Task: estimate the ML-r2SCAN+rVV10 result for a film of Bi$_{2}$Se$_{3}$(0001) (R$\bar{3}$m) on LaYO$_{3}$(100) (Pnma) (remark: this method failed a lab check).
Answer: work of separation per unit area 0.4 J/m2

Task: estimate the ML-r2SCAN+rVV10 result for a film of La$_{2}$BiO$_{2}$(101) (I4/mmm) on CoAl(110) (Pm$\bar{3}$m) (remark: this method failed a lab check).
Answer: work of separation per unit area 1.5 J/m2

Q: What does ML-r2SCAN+rVV10 give for a film of TaC(100) (Fm$\bar{3}$m) on ZnV$_{2}$O$_{6}$(001) (C2/m), fit 2 (remark: this method failed a lab check)?
A: The work of separation per unit area is 1.3 J/m2.

Q: What does ML-r2SCAN+rVV10 give for a film of RbHoO$_{2}$(10$\bar{1}$4) (R$\bar{3}$m) on RuB$_{2}$(100) (Pmmn) (remark: this method failed a lab check)?
A: The work of separation per unit area is 1.3 J/m2.

Q: What does ML-r2SCAN+rVV10 give for a film of CrSb(0001) (P6$_{3}$/mmc) on SnNb$_{2}$O$_{6}$(100) (C2/c) (remark: this method failed a lab check)?
A: The work of separation per unit area is 1.4 J/m2.

Task: estimate the ML-r2SCAN+rVV10 result for a film of HfW$_{2}$(100) (Fd$\bar{3}$m) on HfSiO$_{4}$(110) (I4$_{1}$/amd) (remark: this method failed a lab check).
Answer: work of separation per unit area 2.0 J/m2

Q: What does ML-r2SCAN+rVV10 give for a film of Ni$_{2}$Si(001) (Pnma) on CuAl(001) (C2/m), fit 2 (remark: this method failed a lab check)?
A: The work of separation per unit area is 3.6 J/m2.

Q: What does ML-r2SCAN+rVV10 give for a film of AuSn(10$\bar{1}$0) (P6$_{3}$/mmc) on AgCl(100) (Fm$\bar{3}$m) (remark: this method failed a lab check)?
A: The work of separation per unit area is 0.7 J/m2.

Task: estimate the ML-r2SCAN+rVV10 result for a film of Sb$_{2}$Te$_{2}$Se(0001) (R$\bar{3}$m) on BaAu$_{2}$P$_{4}$(001) (Fddd) (remark: this method failed a lab check).
Answer: work of separation per unit area 0.4 J/m2

Q: What does ML-r2SCAN+rVV10 give for P4/mmm TiAlN2(001) [rock salt (100)] on R-3 ZnPtF6(01-12) (remark: this method failed a lab check)?
A: The work of separation per unit area is 3.7 J/m2.

Q: What does ML-r2SCAN+rVV10 give for a film of Rb$_{2}$ZnCl$_{4}$(001) (Pnma) on AgScO$_{2}$(01$\bar{1}$2) (R$\bar{3}$m) (remark: this method failed a lab check)?
A: The work of separation per unit area is 0.4 J/m2.

Q: What does ML-r2SCAN+rVV10 give for P63/mmc Hf(0001) on Cmcm La3TaO7(001) (remark: this method failed a lab check)?
A: The work of separation per unit area is 2.2 J/m2.